Properties predicted by machine learning for materials that may not exist:

ML-r²SCAN predicts that hexagonal Al1 Bi1 P1 W1 in P-6m2 has a plasma frequency ω_p of 4.4 eV.